The numbers that follow are not calculations or measurements: all are machine-learned estimates of what the specified method would give. Some random noise has been added.

The estimated r²SCAN+rVV10 functional places the work of separation (relaxed separated slabs minus the joined interface, per unit area, with the impurity on its preferred side) for a film of yttrium(0001) on yttrium fluoride (010) with N at an areal density of 11.7 nm^-2 at the interface (remark: this method failed a lab check: a work of adhesion's change between two substrates) at 1.4 J m-2.
In estimated r²SCAN, the work of separation after relaxation associated with the lead(001)/TiO2-terminated strontium titanate (001) boundary decorated with 1.3e15 atoms/cm² of B (remark: not checked against measurements) is about 1.2 J m-2.
Using estimated r²SCAN+rVV10, we find that the relaxed interfacial work of separation for the silver(001)/palladium silicide (11-21) interface after the addition of O at a dose of 9.4e14 cm^-2 (remark: this method has passed no lab check, and failed one on pairs that react) is 1.8 J m-2.
Estimated r²SCAN predicts the relaxed separation energy per unit area for gold(001) bonded to magnesium gallate (001) with 0.25 ML of N in between (remark: not checked against measurements) to be 0.2 J m-2.
The estimated r²SCAN+rVV10 work of separation for chromium(110) bonded to calcium fluoride (111) with H at a coverage of 0.19 ML in between (remark: this method failed a lab check: a work of adhesion's change between two substrates) is 0.4 J m-2.
We consider silver(111) bonded to indium tantalate (010) with 1.2e15 B atoms per square centimetre in between (remark: not checked against measurements), for which the estimated r²SCAN work of adhesion (energy per area to part the interface into relaxed surfaces, leaving the impurity where the energy is lower) is about 0.5 J m-2.
For cobalt(0001)/Ta-terminated tungsten carbide-structured tantalum nitride (10-11) with C at an areal density of 2.5 nm^-2 between film and substrate (remark: this method has passed no lab check, and failed one on pairs that react), the relaxed adhesion energy (work per area to split the interface, minimized over which surface keeps the impurity) at the estimated r²SCAN+rVV10 level of theory is 4.4 J m-2.
